Machine-learning estimates, not calculations

Formula  Symmetry  System  Theory  Remark  Result
2H-MoS2  P63/mmc  nearest-neighbor pair of titanium at a molybdenum site and substitutional titanium on the molybdenum sublattice  ML-HSE06  shallow levels aren't counted  CBM-referenced depth of ε(-2/-3) 0.18 eV
rock-salt MgO  -  nearest-neighbour configuration of the V_O defect and As substituting for Mg  ML-HSE06  -  complex binding energy for total charge +4 -1.16 eV
h-BN  P63/mmc  arsenic replacing a nitrogen atom next to a fluorine atom at an interstitial site  ML-estimated HSE06  -  binding energy when E_F lies at the valence band's top 2.31 eV
wurtzite GaN  -  substitutional bromine on the nitrogen sublattice next to substitutional iron on the gallium sublattice  surrogate HSE06  -  binding energy with pair and constituents neutral 1.56 eV
monoclinic ZrO2  -  interstitial N as a nearest neighbour of one Nb atom in place of a host Zr atom  surrogate HSE06  shallow levels aren't counted  transition level below conduction band (+2/0) 2.93 eV
HfZrO4  Pc  nearest-neighbour configuration of Al substituting for Hf and one Br atom in place of a host O atom, an ordered alloy  ML-estimated HSE06  shallow levels aren't counted  transition level above valence band (0/-2) 5.27 eV
2H-WSe2  P63/mmc  interstitial C next to interstitial H  surrogate HSE06  shallow levels aren't counted  transition level for +3/+1 relative to the VBM 0.01 eV
β-Ga2O3  -  substitutional In on the Ga sublattice paired with interstitial N  surrogate HSE06  -  fixed-charge binding energy for In_Ga(0) + N_i(+1) → In_Ga–N_i(+1) -0.11 eV